Properties predicted by machine learning (not simulated directly)

We ran an ML model of the study of a defect (r2SCAN, against HSE06's band edges) on the B(i) defect in Cu2CdSnSe3S (space group Cm, no. 8) (remark: further charges may be stable) and found that its E_f(defect) at E_F = (E_V + E_C)/2 for the most favorable chemical potentials is 3.0 eV. We ran an ML model of the study of a defect (r2SCAN, against HSE06's band edges) on the Ti(B) defect in B4C (space group Cm, no. 8) (remark: further charges may be stable) and found that its E_f(defect) at E_F = (E_V + E_C)/2 for the most favorable chemical potentials is 4.6 eV. When the Th(In) defect in In3AlAs4 (space group P-43m, no. 215) (growth conditions giving the lowest defect formation energy) is calculated with ML-r2SCAN+rVV10 with HSE06 band edges (remark: further charges may be stable), the defect formation energy with E_F halfway between the VBM and CBM is 1.8 eV. When the Sb(Ge) defect in Ba5Ge2N6 (space group C2/c, no. 15) is calculated with an ML model of the study of a defect (r2SCAN, against HSE06's band edges) (remark: further charges may be stable), the E_f(defect) at E_F = (E_V + E_C)/2 for the most favorable chemical potentials is 1.8 eV. When the Se(O) defect in Te2O3F2 (space group P-1, no. 2) (growth conditions giving the lowest defect formation energy) is calculated with ML-r2SCAN+rVV10 with HSE06 band edges (remark: further charges may be stable), the defect formation energy with E_F halfway between the VBM and CBM is 2.0 eV. We ran ML-r2SCAN with HSE06 band edges on Ga vacancy in Ga2GeS (space group I-42d) (in the growth that favours it most) (remark: further charges may be stable) and found that its defect formation energy with E_F halfway between the VBM and CBM is 1.7 eV. When the Mg(Ag) defect in AgCuInGaTe4 (space group I-4, no. 82) (growth conditions giving the lowest defect formation energy) is calculated with ML-r2SCAN+rVV10 with HSE06 band edges (remark: further charges may be stable), the defect formation energy with E_F halfway between the VBM and CBM is 0.5 eV. We ran ML-r2SCAN with HSE06 band edges on interstitial H in Ga2S3 (space group Imm2) (in the growth that favours it most) (remark: further charges may be stable) and found that its defect formation energy with E_F halfway between the VBM and CBM is 1.0 eV. We ran an ML model of the study of a defect (r2SCAN+rVV10, against HSE06's band edges) on the N(Te) defect in Cd4Te3Se (space group Pmm2, no. 25) (remark: further charges may be stable) and found that its E_f(defect) at E_F = (E_V + E_C)/2 for the most favorable chemical potentials is 2.8 eV. We ran an ML model of the study of a defect (r2SCAN, against HSE06's band edges) on the Zn(i) defect in Ca2MgO3 (space group P-3m1, no. 164) (remark: further charges may be stable) and found that its E_f(defect) at E_F = (E_V + E_C)/2 for the most favorable chemical potentials is 3.3 eV. When the C(Sb) defect in Al2SbAs (space group I-42d, no. 122) (growth conditions giving the lowest defect formation energy) is calculated with ML-r2SCAN+rVV10 with HSE06 band edges (remark: further charges may be stable), the defect formation energy with E_F halfway between the VBM and CBM is 1.2 eV. We ran an ML model of the study of a defect (r2SCAN+rVV10, against HSE06's band edges) on the F(i) defect in In2AsP (space group P-4m2, no. 115) (remark: further charges may be stable) and found that its E_f(defect) at E_F = (E_V + E_C)/2 for the most favorable chemical potentials is 0.9 eV. We ran ML-r2SCAN with HSE06 band edges on the Si(V) defect in Sr5V3O12F (space group P6_3/m, no. 176) (growth conditions giving the lowest defect formation energy) (remark: further charges may be stable) and found that its defect formation energy with E_F halfway between the VBM and CBM is 0.2 eV. We ran ML-r2SCAN with HSE06 band edges on O vacancy in BaSrZn2P4O14 (space group P1) (in the growth that favours it most) (remark: further charges may be stable) and found that its defect formation energy with E_F halfway between the VBM and CBM is 1.4 eV. We ran an ML model of the study of a defect (r2SCAN+rVV10, against HSE06's band edges) on the Cu(i) defect in FrMgSb (space group Pnma, no. 62) (remark: further charges may be stable) and found that its E_f(defect) at E_F = (E_V + E_C)/2 for the most favorable chemical potentials is 1.2 eV. When the S(N) defect in Mg3CrN4 (space group Pmn2_1, no. 31) is calculated with an ML model of the study of a defect (r2SCAN, against HSE06's band edges) (remark: further charges may be stable), the E_f(defect) at E_F = (E_V + E_C)/2 for the most favorable chemical potentials is 1.7 eV. When interstitial Au in LaCuTeSe (space group P21/c) (in the growth that favours it most) is calculated with ML-r2SCAN with HSE06 band edges (remark: further charges may be stable), the defect formation energy with E_F halfway between the VBM and CBM is 1.3 eV. When the N(Se) defect in Cu2CdSiSe2S2 (space group C2, no. 5) (growth conditions giving the lowest defect formation energy) is calculated with ML-r2SCAN with HSE06 band edges (remark: further charges may be stable), the defect formation energy with E_F halfway between the VBM and CBM is 2.7 eV. We ran ML-r2SCAN with HSE06 band edges on Er on Cu's site in Cu6Zn3Sn3Se4S8 (space group Cm) (in the growth that favours it most) (remark: further charges may be stable) and found that its defect formation energy with E_F halfway between the VBM and CBM is 2.2 eV. We ran ML-r2SCAN with HSE06 band edges on the Mo(i) defect in Si (space group Fd-3m, no. 227) (growth conditions giving the lowest defect formation energy) (remark: further charges may be stable) and found that its defect formation energy with E_F halfway between the VBM and CBM is 3.9 eV. We ran ML-r2SCAN+rVV10 with HSE06 band edges on the Mo(i) defect in WMoS4 (space group Cmm2, no. 35) (growth conditions giving the lowest defect formation energy) (remark: further charges may be stable) and found that its defect formation energy with E_F halfway between the VBM and CBM is 3.9 eV. We ran an ML model of the study of a defect (r2SCAN, against HSE06's band edges, with one trapped carrier's self-interaction removed) on the Sb(Se) defect in AgPb3SiSe4Br3 (space group P6_3, no. 173) (remark: further charges may be stable) and found that its E_f(defect) at E_F = (E_V + E_C)/2 for the most favorable chemical potentials is 1.2 eV. We ran ML-r2SCAN with HSE06 band edges on the In(O) defect in C8H12CdN8O4 (space group P2_1/c, no. 14) (growth conditions giving the lowest defect formation energy) (remark: further charges may be stable) and found that its defect formation energy with E_F halfway between the VBM and CBM is 3.8 eV. We ran ML-r2SCAN+rVV10 with HSE06 band edges on the Na(Sr) defect in Sr2AlSiP (space group P2_1/m, no. 11) (growth conditions giving the lowest defect formation energy) (remark: further charges may be stable) and found that its defect formation energy with E_F halfway between the VBM and CBM is 1.4 eV.